These calculated values have been blurred a little, so none is exact

cubic diamond (carbon), Al–N complex (Al<sub>C</sub>–N<sub>C</sub>) by approximate DFT-HSE06 => association energy (neutral pair from neutral constituents, energy cost of separating the pair) 5.74 eV
Ti in P63/mmc, B migration by the interstitial mechanism, hcp by approximate DFT-r2SCAN => E<sub>mig</sub> within the (0 0 1) plane 1.03 eV
zincblende zinc selenide in F-43m, vacancy–vacancy complex (V<sub>Se</sub>–V<sub>Se</sub>) by approximate DFT-HSE06 => charge-state transition level (4+/2+) under the CBM 2.17 eV
quartz (silica) in P3<sub>2</sub>21, Al–F complex (Al<sub>Si</sub>–F<sub>O</sub>) by approximate DFT-HSE06 => association energy (Al<sub>Si</sub>′ + F<sub>O</sub>′ ⇌ (Al<sub>Si</sub>–F<sub>O</sub>)′′, energy cost of separating the pair) -0.65 eV
ordered Hf<sub>0.5</sub>Zr<sub>0.5</sub>O<sub>2</sub> in Pc, Ga–W complex (Ga<sub>Hf</sub>–W<sub>Hf</sub>), an ordered alloy by approximate DFT-HSE06 (remark: a level of Ga_Hf–W_Hf may be missing) => association energy (Ga<sub>Hf</sub>′ + W<sub>Hf</sub><sup>•</sup> ⇌ (Ga<sub>Hf</sub>–W<sub>Hf</sub>)<sup>×</sup>, energy cost of separating the pair) 0.82 eV
Si<sub>2</sub>N<sub>2</sub>O (disilicon dinitride oxide) in Cmc2<sub>1</sub>, O–O complex (O<sub>N</sub>–O<sub>N</sub>) by approximate DFT-HSE06 => association energy (O<sub>N</sub><sup>•</sup> + O<sub>N</sub><sup>•</sup> ⇌ (O<sub>N</sub>–O<sub>N</sub>)<sup>••</sup>, energy cost of separating the pair) -0.79 eV
ferroelectric orthorhombic hafnium oxide, Sc–Ti complex (Sc<sub>Hf</sub>–Ti<sub>Hf</sub>) by approximate DFT-HSE06 => association energy (Sc<sub>Hf</sub>′ + Ti<sub>Hf</sub>′ ⇌ (Sc<sub>Hf</sub>–Ti<sub>Hf</sub>)′′, energy cost of separating the pair) -0.35 eV
garnet YAG, interstitial Br (Br<sub>i</sub>) diffusion, 1+ charge state by approximate DFT-r2SCAN => ΔE<sub>m</sub> for 3D migration 1.03 eV
wurtzite GaN in P63mc, C on N's site next to Mg on Ga's site by approximate DFT-HSE06 => association energy (C<sub>N</sub><sup>×</sup> + Mg<sub>Ga</sub>′ ⇌ (C<sub>N</sub>–Mg<sub>Ga</sub>)′, energy cost of separating the pair) 0.14 eV
bcc tungsten, diffusion of W-site In via W vacancies by approximate DFT-r2SCAN => ΔE<sub>m</sub> for 3D migration 1.92 eV
zinc-blende ZnS in F-43m, vacancy of Zn next to a vacancy of Zn by approximate DFT-HSE06 (remark: v_Zn–v_Zn(-4) is lower with its parts further apart; v_Zn–v_Zn(-4) may not be converged; v_Zn–v_Zn can rearrange into a lower defect) => charge-state transition level (3−/4−) referenced to the VBM 2.69 eV
wurtzite beryllium oxide, interstitial In (In<sub>i</sub>) diffusion, 3+ charge state by approximate DFT-r2SCAN (remark: In r2SCAN a form with the displaced host atom further from the guest, or the host further rearranged, lies up to 0.2 eV below the lowest compact form) => E<sub>mig</sub> within the (0 0 1) plane 1.93 eV
A-lanthanum oxide, Si–Zr complex (Si<sub>La</sub>–Zr<sub>La</sub>) by approximate DFT-HSE06 (remark: the host may rearrange around Si_La–Zr_La(+3)) => association energy (Si<sub>La</sub><sup>•</sup> + Zr<sub>La</sub><sup>•</sup> + h⁺ ⇌ (Si<sub>La</sub>–Zr<sub>La</sub>)<sup>•••</sup>, energy cost of separating the pair) 0.45 eV
zincblende gallium arsenide in F-43m, Ga–Te complex (Ga<sub>As</sub>–Te<sub>As</sub>) by approximate DFT-HSE06 => charge-state transition level (+/0) under the CBM 0.66 eV
bixbyite indium oxide in Ia-3, N–Sn complex (N<sub>O</sub>–Sn<sub>In</sub>) by approximate DFT-HSE06 => charge-state transition level (2+/+) referenced to the VBM 1.23 eV
diamond cubic silicon, vacancy–vacancy complex (V<sub>Si</sub>–V<sub>Si</sub>) by approximate DFT-HSE06 => association energy (V<sub>Si</sub><sup>×</sup> + V<sub>Si</sub><sup>•</sup> ⇌ (V<sub>Si</sub>–V<sub>Si</sub>)<sup>•</sup>, energy cost of separating the pair) 2.41 eV
Ge in Fd-3m, Br migration by the interstitial mechanism, diamond-cubic, charge +1 by approximate DFT-r2SCAN => ΔE<sub>m</sub> for 3D migration 1.82 eV
tetragonal SrTiO3 in I4/mcm, Mg on Ti's site next to a vacancy of Sr by approximate DFT-HSE06 (remark: sensitive to the host's soft mode; the perfect host can distort, which the reference lacks; the host may rearrange around Mg_Ti–v_Sr(0); the host may rearrange around Mg_Ti(0); the host may rearrange around v_Sr(0)) => association energy (Mg<sub>Ti</sub><sup>×</sup> + V<sub>Sr</sub><sup>×</sup> ⇌ (Mg<sub>Ti</sub>–V<sub>Sr</sub>)<sup>×</sup>, energy cost of separating the pair) 0.73 eV
bcc tantalum, diffusion of Ta-site Nb via Ta vacancies by approximate DFT-r2SCAN => ΔE<sub>m</sub> for 3D migration 0.37 eV
alpha-alumina in R-3c, Y–Zr complex (Y<sub>Al</sub>–Zr<sub>Al</sub>) by approximate DFT-HSE06 => association energy (neutral pair from neutral constituents, energy cost of separating the pair) 0.58 eV
anatase titanium dioxide, interstitial Pd (Pd<sub>i</sub>) diffusion, 2+ charge state by approximate DFT-r2SCAN => ΔE<sub>m</sub> for 3D migration 1.33 eV
zircon-type hafnium silicate, B–vacancy complex (B<sub>Si</sub>–V<sub>O</sub>) by approximate DFT-HSE06 => association energy (B<sub>Si</sub>′ + V<sub>O</sub><sup>••</sup> ⇌ (B<sub>Si</sub>–V<sub>O</sub>)<sup>•</sup>, energy cost of separating the pair) 3.3 eV
zircon-type ZrSiO<sub>4</sub>, vacancy–vacancy complex (V<sub>O</sub>–V<sub>O</sub>) by approximate DFT-HSE06 => association energy (neutral pair from neutral constituents, energy cost of separating the pair) 0.2 eV
4H-silicon carbide, interstitial Mg (Mg<sub>i</sub>) diffusion, 2+ charge state by approximate DFT-r2SCAN => E<sub>mig</sub> within the (0 0 1) plane 2.4 eV
baddeleyite (zirconia), F–vacancy complex (F<sub>O</sub>–V<sub>O</sub>) by approximate DFT-HSE06 => association energy (neutral pair from neutral constituents, energy cost of separating the pair) 1.14 eV
rhombohedral LaAlO3 in R-3c, Ca on La's site next to Mg on Al's site by approximate DFT-HSE06 => charge-state transition level (0/2−) under the CBM 4.69 eV
cubic calcium fluoride, Na–H complex (Na<sub>Ca</sub>–H<sub>i</sub>) by approximate DFT-HSE06 => association energy (Na<sub>Ca</sub>′ + H<sub>i</sub>′ ⇌ (Na<sub>Ca</sub>–H<sub>i</sub>)′′, energy cost of separating the pair) 0 eV
wurtzite zinc oxide, interstitial Ga (Ga<sub>i</sub>) diffusion, 3+ charge state by approximate DFT-r2SCAN (remark: In r2SCAN a form with the displaced host atom further from the guest, or the host further rearranged, lies up to 0.3 eV below the lowest compact form) => E<sub>mig</sub> within the (0 0 1) plane 1.68 eV
rutile tin dioxide, interstitial Fe (Fe<sub>i</sub>) diffusion, 2+ charge state, unpaired electrons: 4 by approximate DFT-r2SCAN (remark: In r2SCAN, at the highest saddle, a mostly filled level lies 0.29 eV above the host's conduction edge, so with that method's gap the defect may not hold this charge there) => migration energy along [0 0 1] 0.47 eV
beta-silicon nitride in P6<sub>3</sub>/m, vacancy–vacancy complex (V<sub>N</sub>–V<sub>Si</sub>) by approximate DFT-HSE06 (remark: v_Si can rearrange into a lower defect) => association energy (V<sub>N</sub>′ + V<sub>Si</sub>′′ ⇌ (V<sub>N</sub>–V<sub>Si</sub>)′′′, energy cost of separating the pair) 5.29 eV
2H-tungsten diselenide, Mo–H complex (Mo<sub>W</sub>–H<sub>i</sub>) by approximate DFT-HSE06 => association energy (Mo<sub>W</sub><sup>×</sup> + H<sub>i</sub><sup>×</sup> ⇌ (Mo<sub>W</sub>–H<sub>i</sub>)<sup>×</sup>, energy cost of separating the pair) 0.57 eV
β-gallium oxide in C2/m, Ti–vacancy complex (Ti<sub>Ga</sub>–V<sub>Ga</sub>) by approximate DFT-HSE06 (remark: v_Ga can rearrange into a lower defect) => association energy (neutral pair from neutral constituents, energy cost of separating the pair) 3.13 eV